Surrogate-model predictions

| Crystal | Functional | Remark | Work of separation W_sep [J/m^2] |
|---|---|---|---|
| film of Al (111) [Fm-3m] on BaBiO3 (001) [C2/m] | ML-r2SCAN+rVV10 | this method failed a lab check: work of separation | 1.51 |
| Fm-3m Al(111) on Pm-3m KZnF3(110) | ML-r2SCAN+rVV10 | this method failed a lab check: work of separation | 0.73 |
| film of Ru7B3 (10-10) [P63mc] on Mo3Ge (100) [Pm-3n] | ML-r2SCAN+rVV10 | - | 5.29 |
| film of TaS2 (0001) [P63/mmc] on AgAlTe2 (110) [I-42d] | ML-r2SCAN+rVV10 | this method failed a lab check: work of separation | 0.24 |
| film of Ba2ZrO4 (001) [I4/mmm] on TlInTe2 (110) [I4/mcm] | ML-r2SCAN+rVV10 | - | 0.42 |
| film of Ta (110) [Im-3m] on Ba2PCl (10-14) [R-3m] | ML-r2SCAN+rVV10 | this method failed a lab check: work of separation | 1.44 |
| film of CuAlSe2 (110) [I-42d] on LaFeO3 (100) [Pnma] | ML-r2SCAN+rVV10 | - | 1.63 |
| I-4 Ni3P(100) on I4/mmm SrGa4(112) | ML-r2SCAN+rVV10 | - | 2.4 |
| film of ZnAs (010) [Pbca] on YScO3 (001) [Pnma] | ML-r2SCAN+rVV10 | - | 1.07 |
| film of Y2BiO2 (001) [I4/mmm] on NaBr (110) [Fm-3m] | ML-r2SCAN+rVV10 | this method failed a lab check: work of separation | 0.67 |
| film of Ti2AlC (0001) [P63/mmc] on ZrSe3 (001) [P21/m] | ML-r2SCAN+rVV10 | this method failed a lab check: work of separation | 3.13 |
| Al(001) on C-ended WC(0001) (tungsten carbide structure) | ML-r2SCAN+rVV10 | this method has passed no lab check, and failed one on pairs that react | 5.71 |
| Pt3Sn (111) deposited on GeO2 (101) (rutile type) | ML-r2SCAN+rVV10 | this method failed a lab check: a work of adhesion's change between two substrates | 1.37 |
| film of Mg (10-11) [P63/mmc] on YInO3 (10-10) [P63cm] | ML-r2SCAN+rVV10 | this method failed a lab check: work of separation | 1.87 |
| film of Ba3Nb2O8 (0001) [R-3m] on Si3N4 (10-10) [P63/m] | ML-r2SCAN+rVV10 | - | 1.76 |
| film of BaPd (010) [Cmcm] on Mo3B2 (110) [P4/mbm] | ML-r2SCAN+rVV10 | - | 1.68 |
| P63/mcm Hf5Si3(0001) on P-3m1 Mg3Sb2(0001) | ML-r2SCAN+rVV10 | this method failed a lab check: work of separation | 2.75 |
| film of BaPd (111) [Cmcm] on NiGe (101) [Pnma] | ML-r2SCAN+rVV10 | - | 2.13 |
| P4/nmm TaMoN(001) on Cmcm SrSn(111) | ML-r2SCAN+rVV10 | - | 1.1 |
| film of YCu5 (0001) [P6/mmm] on NbPd3 (112) [I4/mmm] | ML-r2SCAN+rVV10 | - | 3.95 |
| film of Cu2GeTe3 (010) [Imm2] on Fe (100) [Im-3m] | ML-r2SCAN+rVV10 | - | 1.92 |
| film of NbAs (101) [I41md] on RhTe (10-11) [P63/mmc] | ML-r2SCAN+rVV10 | - | 2.32 |
| film of YGe (010) [Cmcm] on ScAl3 (100) [Pm-3m] | ML-r2SCAN+rVV10 | - | 2.98 |
| P6/mmm ZrB2(10-11) on P42/mnm RuO2(100) | ML-r2SCAN+rVV10 | - | 4.28 |
| P4/mbm V3B2(110) on P6/mmm YGa2(10-11) | ML-r2SCAN+rVV10 | - | 3.44 |
| film of CuGaSe2 (110) [I-42d] on BaSrTi2O6 (100) [I4mm] [perovskite (110)] | ML-r2SCAN+rVV10 | - | 0.76 |
| film of Hf5Si3 (0001) [P63/mcm] on ZnSe (111)A [F-43m] | ML-r2SCAN+rVV10 | this method failed a lab check: work of separation | 2.48 |
| film of Nb2AlC (0001) [P63/mmc] on Nb3Ge (111) [Pm-3n] | ML-r2SCAN+rVV10 | - | 4 |